- Ag$_3$TeSe$_4$ in C2/m, V$_{Se}^{×}$, selenium chemical potential at its upper limit: ML-DFT (r2SCAN) ΔE$_f$ 0.51 eV